Estimated by a model fitted to DFT

estimated HSE06 run on zinc-blende AlAs, Cr interstitial beside substitutional Br on the As sublattice (remark: shallow levels aren't counted) finished: transition level above valence band (+2/+1) = 1.31 eV
ML-estimated HSE06 run on α-quartz SiO2, Ga_Si-Sr_Si pair finished: complex binding energy with E_F at mid-gap = -0.91 eV
ML-predicted HSE06 run on CaF2 (Fm-3m), Cl_F-V_F pair in the +1 charge state, fluorite-type finished: hopping barrier for long-range diffusion = 1.49 eV
ML-predicted HSE06 run on h-BN, Cl_N-C_i pair finished: stabilization energy of the pair in Cl_N(+1) + C_i(0) → Cl_N–C_i(+1) = 3.5 eV
surrogate HSE06 run on SrTiO3 (I4/mcm), migration of interstitial Ni, tetragonal, charge 0 finished: long-range migration barrier = 1.24 eV
surrogate r2SCAN run on Sc2O3, mobile interstitial C in charge state 0, bixbyite finished: long-range migration barrier = 2.15 eV
surrogate r2SCAN run on hexagonal La2O3, Br on interstitial sites in charge state -1 finished: rate-limiting migration barrier = 0.92 eV
surrogate HSE06 run on monoclinic ZrO2 (P21/c), nearest-neighbor pair of a H_i interstitial and an In atom occupying a Zr site finished: stabilization energy of the pair in In_Zr(-1) + H_i(+1) → In_Zr–H_i(0) = 0.46 eV
surrogate HSE06 run on 2H-AlN, C on N's site next to interstitial Be finished: charge-conserving binding energy for C_N(-1) + Be_i(+2) → C_N–Be_i(+1) = 2.19 eV
ML-estimated HSE06 run on rutile SnO2, Ca_Sn-In_Sn pair (remark: shallow levels aren't counted) finished: ε(-1/-2) referenced to the valence band edge = 1.44 eV
estimated HSE06 run on 4H-SiC, Mg substituting for C beside B in place of one Si atom finished: binding energy evaluated at mid-gap = 1.58 eV
surrogate HSE06 run on GaN (P63mc), I_N–V_N pair in the -1 charge state, wurtzite finished: hopping barrier for long-range diffusion = 4.53 eV
ML-HSE06 run on orthorhombic Si2N2O, Al_Si-F_i pair finished: defect-pair binding energy for Al_Si(-1) + F_i(-3) → Al_Si–F_i(-4) = -1.2 eV
surrogate HSE06 run on c-In2O3, Ta_In-Be_i complex finished: binding energy (positive if they attract) (Fermi level at mid-gap) = -1.36 eV
ML-predicted HSE06 run on α-Al2O3 (R-3c), Li on Al's site next to interstitial Co finished: binding energy (positive if they attract) (Fermi level at the valence band's top) = 0.64 eV
ML-predicted HSE06 run on diamond-cubic Ge, complex of an As_Ge substitution and an extra, interstitial lithium atom finished: binding energy with pair and constituents neutral = 0.05 eV